# Learned estimates of DFT results for known or invented materials (not first-principles results)

[ML-r2SCAN] Mn in the Ag matrix (T = 650 K): grain boundary segregation free energy = 0.0 eV
[ML-r2SCAN+rVV10] KNiPaS3 (Cmcm): average lattice thermal conductivity κL at 300 K without isotope scattering (Boltzmann transport equation, r2SCAN) = 2.6 W/(m·K)
[ML-PBEsol] Tl2BeTi2O6 (I4/mmm, tetragonal): B0 = 60 GPa
[ML-r2SCAN+U] BaGa3Ti18O38 (P-1, triclinic): effective mass of electrons = 13 mₑ
[ML-HSE06] La2MgGeO6 (R-3, rhombohedral), N incorporated on the O sublattice (NO) (remark: further charges may be stable): (0/-) defect level above the top of the valence band = 2.0 eV
[ML-r2SCAN+rVV10 with HSE06 band edges] Pm-3m RbCaF3(110) covered by I-42d CuAlTe2(110): ΔEv (CuAlTe2 relative to RbCaF3) = 5.6 eV
[ML-r2SCAN] Ga2Ti5O3 (P3m1), (10-11) surface: E_vac − EF = 3.7 eV
[ML-r2SCAN with HSE06's shift] non-crystalline Se53Te33Zr14 (remark: a learned potential made the glass; this method failed a lab check): predicted optical gap E_opt from Tauc extrapolation = 0.9 eV